crystal & space group & functional & bulk modulus [GPa] \\
\hline
Ti$_{2}$HfBa$_{2}$Cs$_{2}$O$_{8}$F$_{2}$ & No. 42 & ML-r2SCAN+rVV10 & 71 \\
GdPd2Ge2 & P4/nmm & ML-DFT (r2SCAN) & 124 \\
Zn$_{4}$CsAs$_{3}$ & No. 123 & ML-r2SCAN+rVV10 & 41.3 \\
Ta$_{9}$PPdW$_{13}$ & No. 31 & ML-DFT-PBEsol & 274 \\
Mo$_{2}$Ba$_{5}$O$_{10}$ & No. 9 & ML-r2SCAN+U & 77 \\
Cu$_{2}$NbBaSb$_{2}$ & No. 24 & ML-r2SCAN+rVV10 & 70 \\
FeCuCd$_{2}$Ba$_{2}$O$_{6}$ & No. 136 & ML-r2SCAN+U & 98 \\
CrCu$_{2}$YO$_{4}$ & No. 1 & ML-DFT (r2SCAN) & 135 \\